Output of a DFT surrogate (not simulated directly).

amorphous silicon tantalum oxide (Si0.83Ta0.17O2.085) by ML-r2SCAN+rVV10 (remark: a learned potential made the glass) → modulus of elasticity 66 GPa
amorphous Fe56Ta18B18Ga8 by ML-r²SCAN (remark: a learned potential made the glass; the modulus is about 15% above a fully relaxed glass's) → modulus of elasticity 163 GPa
a-ZrAlON (28.1 at.% Zr, 12 at.% Al, 31.1 at.% O and 28.7 at.% N) by ML-r2SCAN+rVV10 (remark: a learned potential made the glass) → modulus of elasticity 153 GPa
amorphous lanthanum titanium oxide (Ti/(La+Ti) = 0.29) by ML-r2SCAN+rVV10 (remark: a learned potential made the glass) → modulus of elasticity 87 GPa
amorphous Sb36Ge6Se52S6 by ML-r2SCAN+rVV10 (remark: a learned potential made the glass) → modulus of elasticity 18.8 GPa
a-S-Ge-Te-Sb (17 at.% Ge, 14 at.% Te and 8 at.% Sb, balance S) by ML-r2SCAN+rVV10 (remark: a learned potential made the glass) → modulus of elasticity 15.7 GPa
amorphous aluminum tantalum lanthanum oxide (Al0.81Ta0.15La0.04O1.65) by ML-r2SCAN+rVV10 (remark: a learned potential made the glass) → modulus of elasticity 143 GPa
a-Sb-Te-Ge (41 at.% Te and 9 at.% Ge, balance Sb) by ML-r2SCAN+rVV10 (remark: a learned potential made the glass) → modulus of elasticity 24.9 GPa
amorphous titanium zirconium tungsten niobium oxide (Zr/(Ti+Zr+W+Nb) = 0.3, W/(Ti+Zr+W+Nb) = 0.17, Nb/(Ti+Zr+W+Nb) = 0.13) by ML-r2SCAN+rVV10 (remark: a learned potential made the glass) → modulus of elasticity 95 GPa
a-NbON (33.3 at.% Nb, 33.3 at.% O and 33.3 at.% N) by ML-r2SCAN+rVV10 (remark: a learned potential made the glass) → modulus of elasticity 124 GPa
amorphous Si51Hf32Ni17 oxynitride with 50% N by ML-r2SCAN+rVV10 (remark: a learned potential made the glass) → modulus of elasticity 146 GPa
amorphous Hf41Ta37Cu22 oxide by ML-r2SCAN+rVV10 (remark: a learned potential made the glass) → modulus of elasticity 113 GPa
amorphous W94Zr6 oxide by ML-r2SCAN+rVV10 (remark: a learned potential made the glass) → modulus of elasticity 40.1 GPa
amorphous Si83Ti17 oxynitride with 80% N by ML-r2SCAN+rVV10 (remark: a learned potential made the glass) → modulus of elasticity 200 GPa
a-Hf-Se-Ge (17 at.% Se and 12 at.% Ge, balance Hf) by ML-r2SCAN+rVV10 (remark: a learned potential made the glass) → modulus of elasticity 107 GPa
amorphous Zn70Ga19In11 oxide by ML-r2SCAN+rVV10 (remark: a learned potential made the glass) → modulus of elasticity 95 GPa
amorphous Hf89Ta11 oxide by ML-r2SCAN+rVV10 (remark: a learned potential made the glass) → modulus of elasticity 146 GPa
a-Se-As-Si-S (30 at.% As, 7 at.% Si and 5 at.% S, balance Se) by ML-r2SCAN+rVV10 (remark: a learned potential made the glass) → modulus of elasticity 13.8 GPa
amorphous Zr67K22W11 by ML-r²SCAN (remark: a learned potential made the glass; the modulus is about 15% above a fully relaxed glass's) → modulus of elasticity 35.3 GPa
amorphous germanium boron oxide (Ge0.81B0.19O1.905) by ML-r2SCAN+rVV10 (remark: a learned potential made the glass) → modulus of elasticity 40.6 GPa
amorphous Hf58Al33Y9 oxynitride with 50% N by ML-r2SCAN+rVV10 (remark: a learned potential made the glass) → modulus of elasticity 160 GPa
amorphous Fe42Ni41P10Sc7 by ML-r²SCAN (remark: a learned potential made the glass; the modulus is about 15% above a fully relaxed glass's) → modulus of elasticity 126 GPa
amorphous tantalum titanium aluminum oxide (Ti/(Ta+Ti+Al) = 0.37, Al/(Ta+Ti+Al) = 0.26) by ML-r2SCAN+rVV10 (remark: a learned potential made the glass) → modulus of elasticity 110 GPa
amorphous Zr82Sr13La5 oxide by ML-r2SCAN+rVV10 (remark: a learned potential made the glass) → modulus of elasticity 119 GPa
a-Ga-B-Mo-P (40 at.% B, 6 at.% Mo and 4 at.% P, balance Ga) by ML-r²SCAN (remark: a learned potential made the glass; the modulus is about 15% above a fully relaxed glass's) → modulus of elasticity 123 GPa
a-Te-S-Sb (42 at.% S and 5 at.% Sb, balance Te) by ML-r2SCAN+rVV10 (remark: a learned potential made the glass) → modulus of elasticity 17.4 GPa
amorphous Si69B31 oxynitride with 20% N by ML-r2SCAN+rVV10 (remark: a learned potential made the glass) → modulus of elasticity 73 GPa
a-BaZrHfYON (28.9 at.% Ba, 7.1 at.% Zr, 4.9 at.% Hf, 3.6 at.% Y, 50 at.% O and 5.6 at.% N) by ML-r2SCAN+rVV10 (remark: a learned potential made the glass) → modulus of elasticity 54 GPa
amorphous Ta-Ti-La alloy (25 at.% Ti and 7 at.% La, balance Ta) by ML-r²SCAN (remark: a learned potential made the glass; the modulus is about 15% above a fully relaxed glass's) → modulus of elasticity 96 GPa
amorphous indium tin silicon aluminum oxide (Sn/(In+Sn+Si+Al) = 0.27, Si/(In+Sn+Si+Al) = 0.19, Al/(In+Sn+Si+Al) = 0.17) by ML-r2SCAN+rVV10 (remark: a learned potential made the glass) → modulus of elasticity 109 GPa
amorphous Co74Al26 oxide by ML-r2SCAN+rVV10 (remark: a learned potential made the glass) → modulus of elasticity 123 GPa
a-SrAlON (23 at.% Sr, 22.1 at.% Al, 52.1 at.% O and 2.7 at.% N) by ML-r2SCAN+rVV10 (remark: a learned potential made the glass) → modulus of elasticity 77 GPa